Learned estimates of DFT results for possibly hypothetical materials (not simulated directly)

TaMoWN₅ [P6₃] was studied in ML-HSE06, where its clamped-ion dielectric permittivity ε(∞) equals 14.